Estimates for ideal, clean interfaces

crystal & functional & remark & ideal work of separation [J/m2] \\
\hline
Pm-3n Cr3Si(111) on P63/mmc NbSe2(0001) & surrogate r²SCAN+rVV10 & - & 2.6 \\
Al3Sc(111) in contact with baryte-type BaSO4(100) & surrogate r²SCAN+rVV10 & this method failed a lab check: a work of adhesion's change between two substrates & 0.7 \\
film of Fd-3m LaMg2(110) on R-3m HgIn(11-20) & surrogate r²SCAN+rVV10 & - & 2 \\
film of Fm-3m YSe(100) on Pm-3m CsPbBr3(100) & surrogate r²SCAN+rVV10 & this method failed a lab check: work of separation & 0.8 \\
film of R32 Ni3Se2(01-12) on Pnma Ni2Si(101) & surrogate r²SCAN+rVV10 & - & 1.9 \\
film of P-3m1 La2O2Se(0001) on I41/amd YVO4(100) & surrogate r²SCAN+rVV10 & - & 1.2 \\
Au(111) in contact with TiAl-terminated antiperovskite-type Ti3AlC(111) & surrogate r²SCAN+rVV10 & this method has passed no lab check, and failed one on pairs that react & 3.5 \\
film of Pca21 HfO2(100) on Fm-3m Li2Se(111) & surrogate r²SCAN+rVV10 & - & 0.5 \\
film of P63/mmc Zr2InN(0001) on Fd-3m Si(111) & surrogate r²SCAN+rVV10 & this method failed a lab check: work of separation & 3.6 \\
Cd(0001) in contact with trigonal boria-type B2O3(01−11) & surrogate r²SCAN+rVV10 & this method failed a lab check: a work of adhesion's change between two substrates & 0.2 \\
film of I4/mmm TiAl3(112) on Pm-3m FeRh(110) & surrogate r²SCAN+rVV10 & - & 3.9 \\
Sr(111) in contact with CuAl2-type Mo2B(101) & surrogate r²SCAN+rVV10 & this method has passed no lab check, and failed one on pairs that react & 2.3 \\